# Estimates from a network trained on simulations for possibly hypothetical materials

compound & space group & theory & result \\
\hline
cubic potassium hexafluorogermanate & - & ML-DFT (r2SCAN) & vibrational free energy (298 K) 5 meV/atom \\
O6PuScSr & P-31c, #163 & ML-r²SCAN+U shifted to the HSE06 gap & refractive index at long wavelengths 2.08 \\
ordered Ba0.2Ca0.8Al & P4/mmm, #123 & ML-DFT (r2SCAN) & highest plasma frequency 4.94 eV \\
P42/nmc Nb4O5(100) on Cmcm CaAg(001) & - & ML-r²SCAN+rVV10 & contact potential 1.16 eV \\
Ag2InRh & P4/mmm, #123 & ML-DFT (r2SCAN) & reflectance (450 nm) 47.3 % \\
Ag2In2SeTe3 & C2, #5 & ML-r²SCAN+rVV10 & predicted least direct gap slope with log volume -2.06 eV \\
hexagonal BeO (10-10) grown on cubic La2O3 (110) & - & ML-r²SCAN+rVV10 & shortest distance across 1.57 Å \\
BaI2 (barium iodide) & Pnma, #62 & ML-DFT (r2SCAN) & electron Frohlich coupling 3.33 \\